| Crystal | Method | ρ_mass [g/cm^3] |
|---|---|---|
| amorphous Sb94Sc6 oxynitride with 26% N | an ML model of a learned potential | 5.07 |
| Ta22Ge10Te68 glass | an ML model of a learned potential | 5.55 |
| 77Ta2O5–13Ga2O3–10Y2O3 glass (mol%) | an ML model of a learned potential | 6.09 |
| Sb30Ge15Ga15Te40 glass | an ML model of a learned potential | 5.63 |
| Ge49Sb9Ga3Se39 glass | an ML model of a learned potential | 4.86 |
| Si23Ga6Se55S16 glass | an ML model of a learned potential | 3.08 |
| 72Al2O3–17Ta2O5–11Y2O3 glass (mol%) | an ML model of a learned potential | 4.41 |
| Si0.67Ta0.2Y0.13O1.239N0.531 glass | an ML model of a learned potential | 4.13 |
| 56.1MgO–22Y2O3–22SiO2 glass (mol%) | an ML model of a learned potential | 3.90 |
| Sb15As6Si3S76 glass | an ML model of a learned potential | 2.91 |
| 58Al2O3–24Y2O3–15Ga2O3–3La2O3 glass (mol%) | an ML model of a learned potential | 3.88 |
| amorphous Si97Ta3 oxynitride with 37% N | an ML model of a learned potential | 2.81 |
| Ge27Mn10Se63 glass | an ML model of a learned potential | 4.03 |
| 57.3Al2O3–38.7SiO2–4Ta2O5 glass (mol%) | an ML model of a learned potential | 3.07 |
| amorphous Ge25Sb13Se41Te21 | an ML model of a learned potential | 4.84 |
| Sb18Ga8Te63Ge11 glass | an ML model of a learned potential | 5.66 |
| 59.2SiO2–29.6Al2O3–11.3La2O3 glass (mol%) | an ML model of a learned potential | 3.21 |
| As35Si13Se52 glass | an ML model of a learned potential | 3.78 |
| Si0.87Sc0.13O1.222N0.475 glass | an ML model of a learned potential | 2.65 |
| amorphous Ge37Si23Ga9S31 | an ML model of a learned potential | 3.62 |
| amorphous Ge32Si17Se51 | an ML model of a learned potential | 4.00 |
| amorphous As63Y37 oxynitride with 21% N | an ML model of a learned potential | 4.61 |
| Ge26S47Se27 glass | an ML model of a learned potential | 2.89 |
| Si12Sb14Te64Se10 glass | an ML model of a learned potential | 5.18 |
| amorphous Cu89Sr11 oxide | an ML model of a learned potential | 4.20 |
| Sb25As12Te55Se8 glass | an ML model of a learned potential | 5.79 |
| As8Si9Ga75Se8 glass | an ML model of a learned potential | 4.68 |
| amorphous Si44Ta40Y16 oxynitride with 29% N | an ML model of a learned potential | 5.36 |
| Y0.46Si0.43Ti0.11O1.038N0.488 glass | an ML model of a learned potential | 4.12 |
| 58.7La2O3–34.7SiO2–6.6Y2O3 glass (mol%) | an ML model of a learned potential | 5.48 |
| 71SiO2–29Ta2O5 glass (mol%) | an ML model of a learned potential | 4.29 |
| 61.9SiO2–19.4Al2O3–9.7Sc2O3–9TiO2 glass (mol%) | an ML model of a learned potential | 2.60 |